Machine-learning estimates for materials that may not exist (not simulated directly)

ML-r2SCAN and HSE06 predicts that TlTiHF6 (P1) has an infrared intensity I$_{IR}$ of the strongest IR-active phonon of 2112 km/mol.

ML-r2SCAN+U+rVV10 gives Tl$_{2}$MoBr$_{6}$ (Fm$\bar{3}$m) an isochoric specific heat capacity (298 K) of 0.224 kJ/(kg K).